Machine-learned estimates follow: all values approximate what the named method would give, and none is a calculation or measurement. Some random noise has been added.

Result for a substitutional beryllium impurity at the hafnium site adjacent to a substitutional carbon impurity at the oxygen site in HfSiO₄ (I4₁/amd, no. 141), ML-estimated HSE06 hybrid DFT level, binding energy (positive if they attract) (between neutral defects): 4.0 eV.
The ML-estimated HSE06 hybrid DFT number for the pair binding energy (energy of the isolated neutral defects minus that of the neutral pair) of a single F adatom next to a single P atom replacing Se in monolayer MoSe$_2$ is 2.8 eV.
As for Si on Te's site next to interstitial Na in ZnTe (F-43m), the binding energy E$_{b}$ (energy released on pairing) for neutral pair from neutral constituents with ML-estimated HSE06 hybrid DFT comes out at 1.7 eV.
Entry for the $\mathrm{Cr_{Al}}$-$\mathrm{H_{O}}$ associate in alpha-Al$_{2}$O$_{3}$: ML-estimated HSE06 hybrid DFT binding energy (positive if they attract) (between neutral defects) = 0.76 eV.
For reference, the ML-estimated HSE06 hybrid DFT binding energy (separated minus paired, all defects neutral) for a pair of adjacent defects in monolayer MoS$_2$ comprising substitutional In on the Mo site and an empty S lattice site is 2.3 eV.
Note that the ML-estimated HSE06 hybrid DFT binding energy E_b (energy released on pairing) for neutral defects for Ge on La's site next to interstitial Fe in rhombohedral LaAlO3 (R-3c) is about 2.43 eV.
For the nearest-neighbour pair of substitutional Se on the S site and one Ru atom adsorbed on the sheet in monolayer MoS$_2$, the pair dissociation energy (energy needed to split the neutral pair into isolated neutral defects) expected from ML-estimated HSE06 hybrid DFT is 0.52 eV.
The predicted association energy (neutral pair from neutral constituents, positive if bound) for H on N's site next to interstitial B in wurtzite AlN (P63mc), using ML-estimated HSE06 hybrid DFT, is about 2.92 eV.
The value we adopt for the ML-estimated HSE06 hybrid DFT binding energy (positive if they attract) (between neutral defects) of the complex formed by a substitutional carbon impurity at the oxygen site and a substitutional arsenic impurity at the titanium site in tetragonal strontium titanium oxide is about 3.6 eV.
The table lists the ML-estimated HSE06 hybrid DFT pairing energy (positive if bound) for neutral defects for Ca on Ga's site next to interstitial Nb in zinc-blende GaP (F-43m) as about 2.4 eV.
In the case of the N–P complex (N_O–P_O) in rutile tin(IV) oxide (P4_2/mnm), the binding energy (positive if they attract) (between neutral defects) from ML-estimated HSE06 hybrid DFT is about 2.24 eV.
When the Na<sub>i</sub>-Re<sub>In</sub> complex in InP is treated with ML-estimated HSE06 hybrid DFT, the binding energy (positive if they attract) (between neutral defects) is 0.4 eV.
Entry for a vacancy of Ti next to interstitial Mn in rutile TiO2 (P42/mnm): ML-estimated HSE06 hybrid DFT association energy (> 0 is attractive) for neutral pair from neutral constituents = 7.33 eV.
